compound, space group, functional, estimated energy gap [eV]
Ba2CaH6, Fm-3m, ML-HSE06 hybrid DFT, 3.20
Li7Bi3PdPt7O3, Fmm2, ML-HSE06 hybrid DFT, 0.00
HgTeS3, P21, ML-G0W0 with spin-orbit coupling, 2.44
cesium silver bismuth iodide double perovskite, -, ML-HSE06 hybrid DFT, 1.68
Sr2FeSbP, Cmc21, ML-HSE06 hybrid DFT, 0.68
Ge3Te2Se3O, R3m, ML-HSE06 hybrid DFT, 0.21
Na2Li4Lu4O9, C2/m, ML-HSE06 hybrid DFT, 5.58
BaZrSc2MoO12, P2_1, ML-HSE06 hybrid DFT, 3.68
Li2In2TeO3, C2, ML-HSE06 hybrid DFT, 1.95
CaZn3F8, P2, ML-DD-r²SCANH with spin-orbit coupling, 10.05
Sr4LaGa7TeO15, P21/m, ML-GW (G0W0@r²SCAN), 3.96
C12H12HgBr2N2, P-1, ML-HSE06 hybrid DFT, 3.44
ScTl(C2O4)(SO4)·H2O, C2/m, ML-HSE06 hybrid DFT, 5.19
Li3HfF7, Cm, ML-HSE06 hybrid DFT, 9.40
MgMo6Cl14, R-3, ML-HSE06 hybrid DFT, 3.66
Ba7Ca3Mg2Sn3Te15, R3, ML-HSE06 hybrid DFT, 1.98
Ru3SiO4H4, P4/mmm, ML-HSE06 hybrid DFT, 0.03
Ca3Lu6ZnHg2S15, I-42d, ML-GW (G0W0@r²SCAN), 2.92
EuP2V2O11, R-3m, ML-HSE06 hybrid DFT, 0.09
CdI2 (cadmium(II) iodide), P4_2/nmc, ML-DD-r²SCANH with spin-orbit coupling, 3.76
Ni2Ga2O5, P222_1, ML-HSE06 hybrid DFT, 3.62
ordered CaGeAs1.5P0.5, C2, ML-HSE06 hybrid DFT, 1.46
LiSn2N3, Cmc2_1, ML-HSE06+D3, 2.10
Cs2RbFeBr6, P-3m1, ML-HSE06 hybrid DFT, 2.52
C6H8CoO4, P2/c, ML-HSE06 hybrid DFT, 4.33
TiNi7, P4/mmm, ML-HSE06 hybrid DFT, 0.00
Ca2Ge3BHN6, Amm2, an ML model of an optimally tuned hybrid, 4.41
CaSnBi, Cmcm, ML-HSE06 hybrid DFT, 0.00
Na2HTeSO5F3, P2_1/c, ML-HSE06 hybrid DFT, 5.86
Cs2AsH, Cmcm, ML-HSE06 hybrid DFT, 1.61
BaEu2OsO6, P2_1/c, ML-HSE06 hybrid DFT, 0.74
C24H20BRb (rubidium tetraphenylborate), I-42m, ML-HSE06 hybrid DFT, 4.96